| formula | space group | system | theory | antisite pair formation energy (nearby sites) [eV] |
|---|---|---|---|---|
| NaLi₂SF | #140 | S/Li site exchange, charge: 0 | ML-r2SCAN | 5.4 |
| Sn₂MoO₆ | #9 | Mo/Sn site exchange, charge: 0 | ML-r2SCAN+U | -0.1 |
| Ti₈AuSn₂ | #12 | Sn/Au site exchange, charge: 0 | ML-r2SCAN | 0.2 |
| BaFeF₄ | #15 | Fe/Ba site exchange, charge: 0 | ML-r2SCAN+U | 1.9 |